Values estimated by a neural network for known or invented materials (not calculations):

[ML-r²SCAN] Ga2In in P6_3/mmc: shear modulus G = 9 GPa
[ML-r²SCAN] Fe11Pb2V6 in P-3m1: shear modulus G = 56 GPa
[ML-r²SCAN] Sc2Si4V3 in P2_1/c: shear modulus G = 115 GPa
[ML-r2SCAN+rVV10] ordered MgTe0.75Se0.25 in I-42m: shear modulus G = 14 GPa
[ML-r2SCAN+rVV10] ordered GeSe0.5S0.5 in P2_1: shear modulus G = 19 GPa
[ML-r²SCAN] AgBiMn4PdSb in Pmn2_1: shear modulus G = 26 GPa
[ML-r2SCAN+rVV10] Bi2S3Sc2 in C2/m: shear modulus G = 19 GPa
[ML-r²SCAN] AlMg2Si2 in P4/mbm: shear modulus G = 37 GPa